Values estimated by a neural network.

Within ML-r2SCAN+rVV10, a film of P-3m1 HfSe2 (0001) on P63/mcm Ti5Si3 (0001) (remark: this method failed a lab check) is found to have a work of separation of 1.59 J/m².
a film of R-3m Bi (01-12) on R-3m RbPrSe2 (0001) was studied in ML-r2SCAN+rVV10 (remark: this method failed a lab check), where its work of separation equals 0.21 J/m².
Within ML-r2SCAN+rVV10, a film of I4/mmm SrO2 (001) on P2/c InTaO4 (010) (remark: this method failed a lab check) is found to have a work of separation of 0.79 J/m².
Within ML-r2SCAN+rVV10, Pm-3m YAg(100) on C2/c BiVO4(010) (remark: this method failed a lab check) is found to have a work of separation of 3.61 J/m².
Within ML-r2SCAN+rVV10, Fm-3m VH2(111) on F-43m AlP(110) (remark: this method failed a lab check) is found to have a work of separation of 1.00 J/m².
Within ML-r2SCAN+rVV10, P41212 SiO2(101) on R-3m Bi2Se3(0001) (remark: this method failed a lab check) is found to have a work of separation of 0.84 J/m².
Within ML-r2SCAN+rVV10, P42/mnm RuO2(110) on I-42d AgAlS2(101) (remark: this method failed a lab check) is found to have a work of separation of 1.33 J/m².
Within ML-r2SCAN+rVV10, a film of I4/mmm SrGa4 (101) on I41/a CaMoO4 (112) (remark: this method failed a lab check) is found to have a work of separation of 0.93 J/m².
Within ML-r2SCAN+rVV10, Fm-3m Al(100) on I-4 Zr3Te(110) (remark: this method failed a lab check) is found to have a work of separation of 3.51 J/m².
Pm-3m RuAl(110) on I4/mmm ZrH2(101), fit 2 was studied in ML-r2SCAN+rVV10 (remark: this method failed a lab check), where its work of separation equals 3.33 J/m².
Im-3m Nb(110) on Fm-3m HfB12(111) was studied in ML-r2SCAN+rVV10 (remark: this method failed a lab check), where its work of separation equals 6.49 J/m².
Within ML-r2SCAN+rVV10, a film of I41/amd Sn (110) on R-3m PdCoO2 (01-15), lattice match 3 (remark: this method failed a lab check) is found to have a work of separation of 2.26 J/m².
P-62m TaN(11-20) on P63/mmc BTe(10-10) was studied in ML-r2SCAN+rVV10 (remark: this method failed a lab check), where its work of separation equals 0.59 J/m².
R-3m SnSb2Te4(0001) on P-3m1 Mg3Sb2(10-11) was studied in ML-r2SCAN+rVV10 (remark: this method failed a lab check), where its work of separation equals 0.40 J/m².
a film of R-3 NaBiO3 (0001) on Pmc21 AlInN2 (100) [wurtzite (11-20)] was studied in ML-r2SCAN+rVV10 (remark: this method failed a lab check), where its work of separation equals 1.25 J/m².
Within ML-r2SCAN+rVV10, P-3m1 La2O2S(01-11) on Fm-3m CaF2(110), fit 2 (remark: this method failed a lab check) is found to have a work of separation of 0.79 J/m².